# Learned estimates of DFT results for known or invented materials (not simulated directly)

ML-r2SCAN meta-GGA run on In2Bi5O12 in C2/m finished: G-modulus = 41 GPa